Machine-learning estimates, not calculations

polar orthorhombic HfO2, Cd_Hf-F_i complex
functional: estimated HSE06
remark: shallow levels aren't counted
thermodynamic charge transition level (+1/0) from the valence band: 0.59 eV

fluorite CeO2, Mo_Ce-V_O complex
functional: estimated HSE06
remark: shallow levels aren't counted
ε(+1/0) − E_V: 2.85 eV

SiC in F-43m, substitutional Hf on the C sublattice diffusing with a C vacancy with charge 0, 3C
functional: ML-predicted r2SCAN
diffusion barrier: 5.46 eV

wurtzite aluminum nitride, vanadium interstitial paired with a niobium dopant on an aluminum site
functional: ML-HSE06 hybrid DFT
complex binding energy (Nb$_{Al}^{-1}$ + vanadium$_{i}^{0}$ -> (Nb$_{Al}$-vanadium$_{i}$)$^{-1}$, energy cost of separating the pair): 2 eV

bixbyite In2O3, Ta_In-W_In complex
functional: estimated HSE06
remark: shallow levels aren't counted
position of the +4/+3 level above the VBM: 2.31 eV

2H-MoS2 in P63/mmc, Fe_Mo-V_S pair
functional: estimated HSE06
binding energy (positive if they attract) (Fe_Mo(0) + v_S(0) → Fe_Mo–v_S(0)): 0.09 eV

HfZrO4 in Pc, Al on Hf's site next to Na on Zr's site, an ordered alloy
functional: ML-HSE06
fixed-charge binding energy (q = -1): 1.2 eV

α-quartz SiO2 in P3221, complex of As in place of one Si atom and Y on the Si site
functional: ML-predicted HSE06
remark: shallow levels aren't counted
position of the 0/-2 level above the VBM: 5.35 eV

InGaZnO4 in P2/m, As on Zn's site next to Hf on Zn's site, an ordered alloy
functional: ML-estimated HSE06
binding energy of the +2 complex: -0.16 eV

MgO in Fm-3m, Nb_Mg-V_Mg pair [-1], rock-salt
functional: surrogate r2SCAN
migration barrier: 3.04 eV

ZnSe in F-43m, Te_Se bound to a nearest-neighbour Se vacancy carrying total charge 0, zinc-blende
functional: ML-predicted HSE06
migration barrier: 2.46 eV

Ge in Fd-3m, +3 state of Re on interstitial sites, diamond-cubic
functional: estimated r2SCAN
migration barrier: 1.15 eV

diamond cubic Si, single S atom replacing Si immediately neighbouring an interstitial Ni atom
functional: estimated HSE06
neutral complex dissociation energy: 0.43 eV

wurtzite ZnO, Be_Zn substitutional defect in the first coordination shell of the Ta_Zn substitutional defect
functional: ML-predicted HSE06
remark: shallow levels aren't counted
ε(+2/+1) − E_V: 2.23 eV

C in Fd-3m, migration of interstitial Ga, diamond-cubic, charge 0
functional: estimated HSE06
rate-limiting migration barrier: 2.93 eV

wurtzite GaN, complex of lanthanum on the gallium site and substitutional tin on the gallium sublattice
functional: ML-HSE06
pair binding energy at total charge +1: 0 eV

cubic Y2O3, Ga_O-Li_Y complex
functional: estimated HSE06
binding energy of the pair in charge state +4: 3.69 eV

Ga2O3, N_i(-1), β-phase
functional: ML-r2SCAN
migration barrier: 1.26 eV

zinc-blende GaAs, 1NN complex of a single K interstitial with F at a site normally held by As
functional: ML-estimated HSE06
binding energy evaluated at the conduction band's bottom: 1.38 eV

monoclinic ZrO2, Sb substituting for Zr beside Nb at a Zr site
functional: surrogate HSE06
binding energy (positive if they attract) (between neutral defects): 0.83 eV

CaF2 in Fm-3m, nearest-neighbor pair of substitutional Sn on the Ca sublattice and Ag substituting for Ca
functional: estimated HSE06
association energy for Ag_Ca(-1) + Sn_Ca(-1) → Ag_Ca–Sn_Ca(-2): -0.01 eV

α-Al2O3, Cd on Al's site next to a vacancy of Al
functional: ML-predicted HSE06
binding energy for E_F pinned at mid-gap: -0.94 eV

hafnon, HfSiO4, Fe atom occupying a Hf site next to a Ga_Si substitution
functional: surrogate HSE06
fixed-charge binding energy for Fe_Hf(-1) + Ga_Si(-1) → Fe_Hf–Ga_Si(-2): -0.19 eV

tetragonal SrTiO3, nearest-neighbour pair of a vacancy on the Sr sublattice and one Mo atom in place of a host Sr atom
functional: estimated HSE06
association energy for Mo_Sr(+4) + v_Sr(-2) → Mo_Sr–v_Sr(+2): 0.54 eV

zinc-blende InP in F-43m, F_P-Nb_In complex
functional: estimated HSE06
neutral binding energy: 0.86 eV

α-quartz GeO2 in P3121, lanthanum atom occupying a germanium site next to nitrogen on the oxygen site
functional: ML-estimated HSE06
binding energy of the pair in charge state +2: 2.33 eV

alpha-BeO, Ni substituting for Be and an extra Co atom between lattice sites side by side
functional: estimated HSE06
remark: shallow levels aren't counted
location of ε(-2/-3) above the valence band edge: 8.77 eV

rutile SnO2, Mo_Sn substitutional defect next to an interstitial N atom
functional: estimated HSE06
remark: shallow levels aren't counted
+2/+1 charge-state transition energy above the VBM: 1.11 eV

zinc-blende AlAs in F-43m, Hf_Al-C_i complex
functional: ML-estimated HSE06
binding energy in the neutral charge state: 1.52 eV

bulk hexagonal BN, Sc atom occupying a B site next to interstitial H
functional: surrogate HSE06
neutral binding energy: 1.73 eV

Cu2O in Pn-3m, vanadium migration by the interstitial mechanism, cuprite, charge +5
functional: estimated r²SCAN
migration barrier: 0.94 eV

hexagonal La2O3 in P-3m1, interstitial Cu beside Ge replacing a La atom
functional: ML-predicted HSE06
remark: shallow levels aren't counted
-2/-3 level, VBM-referenced: 4.91 eV